Estimated by a model fitted to DFT

With ML-r2SCAN+rVV10, we obtain for a film of tetragonal HfH2(112) on trigonal La2O3(0001) (remark: this method failed a lab check: work of separation) a work of separation (WoS) of 1.74 J/m².
With ML-r2SCAN+rVV10, we obtain for a film of hexagonal TaSi2(0001) on trigonal Li2CeP2(0001) (remark: this method failed a lab check: work of separation) a work of separation (WoS) of 1.24 J/m².
With ML-r2SCAN+rVV10, we obtain for a film of cubic FeRh(110) on trigonal BaMg2Sb2(0001) (remark: this method failed a lab check: work of separation) a work of separation (WoS) of 1.76 J/m².
Calculations on a film of orthorhombic ZrSi(001) on cubic ZnTe(110) with ML-r2SCAN+rVV10 (remark: this method failed a lab check: work of separation) yield a work of separation (WoS) of 1.05 J/m².
With ML-r2SCAN+rVV10, we obtain for a film of tetragonal BaMoO4(101) on tetragonal BaAl2Te4(100) a work of separation (WoS) of 0.19 J/m².
Calculations on Pm-3m HoRh(110) on Ia-3 AgSbF6(110) with ML-r2SCAN+rVV10 (remark: this method failed a lab check: work of separation) yield a work of separation (WoS) of 3.77 J/m².
With ML-r2SCAN+rVV10, we obtain for a film of body-centered cubic Li(111) on hexagonal TaB2(0001) a work of separation (WoS) of 3.56 J/m².
Calculations on a film of body-centered cubic V(100) on trigonal SrZn2P2(0001) with ML-r2SCAN+rVV10 (remark: this method failed a lab check: work of separation) yield a work of separation (WoS) of 2.81 J/m².
Calculations on a film of monoclinic TaAs2(20-1) on monoclinic Nb2Se(001) with ML-r2SCAN+rVV10 yield a work of separation (WoS) of 1.75 J/m².
Calculations on Fd-3m ScNi2(100) on P6/mmm TiB2(0001) with ML-r2SCAN+rVV10 yield a work of separation (WoS) of 4.85 J/m².
With ML-r2SCAN+rVV10, we obtain for I41/amd WB(112) on P4/nmm SnO(001) (remark: this method failed a lab check: work of separation) a work of separation (WoS) of 1.19 J/m².
Calculations on a film of rhombohedral B(01-12) on rhombohedral BaSiF6(10-10) with ML-r2SCAN+rVV10 yield a work of separation (WoS) of 0.66 J/m².
With ML-r2SCAN+rVV10, we obtain for a film of tetragonal TiAl(110) on monoclinic Ni3Sn4(20-1) a work of separation (WoS) of 2.66 J/m².
Calculations on a film of TaN(10-10) [P-62m] on orthorhombic Cu3Ge(100) with ML-r2SCAN+rVV10 yield a work of separation (WoS) of 2.94 J/m².
With ML-r2SCAN+rVV10, we obtain for a film of cubic antiperovskite Ca3PN(100) on cubic ZnTe(110) a work of separation (WoS) of 0.81 J/m².
With ML-r2SCAN+rVV10, we obtain for a film of fcc Cu(110) on B2 TmTl(100) a work of separation (WoS) of 3.19 J/m².